Approximate values from a learned model for known or invented materials (not simulated directly).

Calculations on HfRh deposited on Si(100), with O segregation with ML-r2SCAN with HSE06 band edges (remark: this method failed a lab check) yield a hole barrier of 0.69 eV. Calculations on NbSn<sub>2</sub> deposited on AlN(10-10) with ML-r2SCAN with HSE06 band edges (remark: this method failed a lab check) yield a hole barrier of 3.19 eV. With ML-r2SCAN with HSE06 band edges, we obtain for ScP deposited on diamond(100) (remark: this method failed a lab check) a hole barrier of 1.09 eV. Calculations on Y2Au on ZnO(0001) with ML-r2SCAN with HSE06 band edges (remark: this method failed a lab check) yield a hole barrier of 2.82 eV. Calculations on VIr deposited on GaP(100) with ML-r2SCAN with HSE06 band edges (remark: this method failed a lab check) yield a hole barrier of 1.11 eV. Calculations on CuTe on GaN(10-10) with ML-r2SCAN with HSE06 band edges (remark: this method failed a lab check) yield a hole barrier of 1.95 eV. With ML-r2SCAN with HSE06 band edges, we obtain for Zr<sub>2</sub>Ga deposited on Si(110), with As segregation (remark: this method failed a lab check) a hole barrier of 0.82 eV. With ML-r2SCAN with HSE06 band edges, we obtain for IrSi deposited on α-Ga<sub>2</sub>O<sub>3</sub>(0001) (remark: this method failed a lab check) a hole barrier of 4.01 eV. With ML-r2SCAN with HSE06 band edges, we obtain for NbCrN deposited on Si(100) (remark: this method failed a lab check) a hole barrier of 0.63 eV. Calculations on PtBi<sub>2</sub> deposited on 4H-SiC(000-1) with ML-r2SCAN with HSE06 band edges (remark: this method failed a lab check) yield a hole barrier of 1.83 eV. With ML-r2SCAN with HSE06 band edges, we obtain for CuTe deposited on c-BN(001) (remark: this method failed a lab check) a hole barrier of 2.48 eV. With ML-r2SCAN with HSE06 band edges, we obtain for Pt<sub>2</sub>Si deposited on 4H-SiC(000-1) (remark: this method failed a lab check) a hole barrier of 2.06 eV. With ML-r2SCAN with HSE06 band edges, we obtain for VP on Ge(001) (remark: this method failed a lab check) a hole barrier of 0.03 eV. Calculations on MoSi2 on AlN(10-10) with ML-r2SCAN with HSE06 band edges (remark: this method failed a lab check) yield a hole barrier of 3.33 eV. With ML-r2SCAN with HSE06 band edges, we obtain for Pt<sub>2</sub>Ge deposited on ZnO(10-10) (remark: this method failed a lab check) a hole barrier of 2.34 eV. Calculations on VNi<sub>3</sub> deposited on GaAs(100) with ML-r2SCAN with HSE06 band edges (remark: this method failed a lab check) yield a hole barrier of 0.56 eV. Calculations on Zr<sub>5</sub>Pb<sub>3</sub> deposited on AlGaN<sub>2</sub>(10-10) with ML-r2SCAN with HSE06 band edges (remark: this method failed a lab check) yield a hole barrier of 2.71 eV. With ML-r2SCAN with HSE06 band edges, we obtain for LaCu<sub>2</sub> deposited on AlGaN<sub>2</sub>(0001) (remark: this method failed a lab check) a hole barrier of 3.03 eV. Calculations on Ni<sub>5</sub>Ga<sub>3</sub> deposited on GaAs(110) with ML-r2SCAN with HSE06 band edges (remark: this method failed a lab check) yield a hole barrier of 0.64 eV. With ML-r2SCAN with HSE06 band edges, we obtain for Cr<sub>3</sub>Ga deposited on AlN(0001) (remark: this method failed a lab check) a hole barrier of 3.25 eV. With ML-r2SCAN with HSE06 band edges, we obtain for RuAl on AlN(0001) (remark: this method failed a lab check) a hole barrier of 2.72 eV. With ML-r2SCAN with HSE06 band edges, we obtain for PtSb on Ge(001) (remark: this method failed a lab check) a hole barrier of -0.04 eV. With ML-r2SCAN with HSE06 band edges, we obtain for Ti2AlN on AlP(001) (remark: this method failed a lab check) a hole barrier of 1.85 eV. Calculations on Hf<sub>2</sub>Cu deposited on 4H-SiC(0001) with ML-r2SCAN with HSE06 band edges (remark: this method failed a lab check) yield a hole barrier of 2.07 eV. Calculations on MgIr<sub>2</sub> deposited on Si(110) with ML-r2SCAN with HSE06 band edges (remark: this method failed a lab check) yield a hole barrier of 0.49 eV. With ML-r2SCAN with HSE06 band edges, we obtain for ZrOs deposited on diamond(110) (remark: this method failed a lab check) a hole barrier of 1.08 eV. Calculations on NbO deposited on InP(100) with ML-r2SCAN with HSE06 band edges (remark: this method failed a lab check) yield a hole barrier of 0.97 eV. Calculations on VRh deposited on Si(110), with Bi segregation with ML-r2SCAN with HSE06 band edges (remark: this method failed a lab check) yield a hole barrier of 0.65 eV. With ML-r2SCAN with HSE06 band edges, we obtain for Ru<sub>2</sub>B<sub>3</sub> deposited on SiGe(110) (remark: this method failed a lab check) a hole barrier of 0.36 eV. With ML-r2SCAN with HSE06 band edges, we obtain for Ti<sub>2</sub>In<sub>5</sub> deposited on 3C-SiC(100) (remark: this method failed a lab check) a hole barrier of 1.78 eV. Calculations on YCu<sub>5</sub> deposited on Si(110) with ML-r2SCAN with HSE06 band edges (remark: this method failed a lab check) yield a hole barrier of 0.69 eV. With ML-r2SCAN with HSE06 band edges, we obtain for Lu5Si3 on AlGaSb2(110) (remark: this method failed a lab check) a hole barrier of 0.56 eV.